Estimated by a model fitted to DFT

cubic CaF2(111) with a trigonal AgScSe2(10-10) overlayer; estimated r2SCAN+rVV10; interfacial work of separation: 0.7 J m-2
tetragonal BaO2(001) with a monoclinic Cu2SiS3(010) overlayer; estimated r2SCAN+rVV10; interfacial work of separation: 1.18 J m-2
cubic ErMg(100) with a hexagonal TiSe(10-10) overlayer; estimated r2SCAN+rVV10; interfacial work of separation: 2 J m-2
cubic K2S(111) with a hexagonal NbSi2(10-11) overlayer; estimated r2SCAN+rVV10 (remark: this method failed a lab check: work of separation); interfacial work of separation: 0.58 J m-2
tetragonal Cu2ZnGeTe4(001) with a monoclinic Ni3Sn4(001) overlayer; estimated r2SCAN+rVV10 (remark: this method failed a lab check: work of separation); interfacial work of separation: 1.37 J m-2
La(111) on CaO(001) (rock salt type); estimated r2SCAN+rVV10 (remark: this method failed a lab check: a work of adhesion's change between two substrates); interfacial work of separation: 0.84 J m-2
Pd(111) on MgTiO3(10−14) (ilmenite structure); estimated r2SCAN+rVV10 (remark: this method failed a lab check: a work of adhesion's change between two substrates); interfacial work of separation: 1.16 J m-2
tetragonal CaWO4(112) with a trigonal CaI2(0001) overlayer; estimated r2SCAN+rVV10; interfacial work of separation: 0.24 J m-2
AgMg(110) on NaCl(110) (rock salt type); estimated r2SCAN+rVV10 (remark: this method failed a lab check: a work of adhesion's change between two substrates); interfacial work of separation: 0.49 J m-2
tetragonal ZrO2(001) with a tetragonal AlGaAs2(001) [zincblende (100)] overlayer; estimated r2SCAN+rVV10; interfacial work of separation: 0.49 J m-2
P63/mmc Mg(0001) on Pbcn Mo2C(010); estimated r2SCAN+rVV10; interfacial work of separation: 2.89 J m-2
Fd-3m YNi2(111) on P4/mbm Ta3B2(110); estimated r2SCAN+rVV10; interfacial work of separation: 3.95 J m-2
SiO2(100) (P4_12_12) with a cubic Ni(100) overlayer; estimated r2SCAN+rVV10 (remark: this method failed a lab check: work of separation); interfacial work of separation: 2.33 J m-2
tetragonal Bi2O2Te(103) with a tetragonal PbTiO3(210) overlayer; estimated r2SCAN+rVV10; interfacial work of separation: 1.2 J m-2
Fm-3m Li2Se(111) on Pnma Sn2S3(101); estimated r2SCAN+rVV10; interfacial work of separation: 0.21 J m-2
cubic Li2S(110) with a tetragonal Sn(110) overlayer; estimated r2SCAN+rVV10 (remark: this method failed a lab check: work of separation); interfacial work of separation: 0.45 J m-2
rhombohedral NaTlO2(10-14) with an orthorhombic V2C(111) overlayer; estimated r2SCAN+rVV10 (remark: this method failed a lab check: work of separation); interfacial work of separation: 3.31 J m-2
monoclinic TaS3(10-1) with a tetragonal TaMoN(001) overlayer; estimated r2SCAN+rVV10; interfacial work of separation: 0.92 J m-2
P6/mmm NbAu2(11-20) on Pnma GeS(100); estimated r2SCAN+rVV10 (remark: this method failed a lab check: work of separation); interfacial work of separation: 1.39 J m-2
C2/c CaAl4O7(100) on Pnma GdAlO3(110); estimated r2SCAN+rVV10; interfacial work of separation: 2.61 J m-2
cubic LaSe(100) with a cubic Na(111) overlayer; estimated r2SCAN+rVV10; interfacial work of separation: 0.39 J m-2
Pnma PdGe(011) on Pnma PtGe(011); estimated r2SCAN+rVV10; interfacial work of separation: 2.54 J m-2
Pnnm Zr2Se(010) on P21/m TaSe3(10-1); estimated r2SCAN+rVV10; interfacial work of separation: 2.81 J m-2
Pm-3m Sr3SnO(100) on P42/n Zr3Ge(100); estimated r2SCAN+rVV10; interfacial work of separation: 1.77 J m-2
P-3m1 BaMg2Sb2(0001) on Pna21 ZnSiN2(100); estimated r2SCAN+rVV10; interfacial work of separation: 1.44 J m-2
cubic CsBr(110) with a tetragonal Nb5Te4(110) overlayer; estimated r2SCAN+rVV10 (remark: this method failed a lab check: work of separation); interfacial work of separation: 0.31 J m-2
Fm-3m Li3Sb(111) on Fm-3m Rb2S(111); estimated r2SCAN+rVV10; interfacial work of separation: 0.47 J m-2
I41md TaAs(101) on P63/mmc Ta3AlC2(0001); estimated r2SCAN+rVV10; interfacial work of separation: 4.04 J m-2
orthorhombic RuAl2(001) with a cubic ZrW2(111) overlayer; estimated r2SCAN+rVV10 (remark: this method failed a lab check: work of separation); interfacial work of separation: 4.37 J m-2
Fd-3m LiZn(110) on Fm-3m ScB12(110); estimated r2SCAN+rVV10; interfacial work of separation: 3.09 J m-2
cubic BaNbO3(100) with a cubic Fe(110) overlayer; estimated r2SCAN+rVV10; interfacial work of separation: 2.63 J m-2
rhombohedral KBiS2(10-14) with a cubic BaF2(110) overlayer; estimated r2SCAN+rVV10; interfacial work of separation: 0.55 J m-2